Surrogate-model predictions

With estimated HSE06, we obtain for a fluorine atom occupying an oxygen lattice site complexed with an interstitial vanadium atom in baddeleyite (zirconia) a binding energy (positive if they attract) (F_O(+1) + vanadium_i(+3) → F_O–vanadium_i(+4)) of -0.51 eV.
Calculations on an extra, interstitial Co atom beside a Sr atom occupying a Hf site in monoclinic HfO2 in P21/c with ML-estimated HSE06 (remark: shallow levels aren't counted) yield a thermodynamic +3/+1 level above the valence band of 0.46 eV.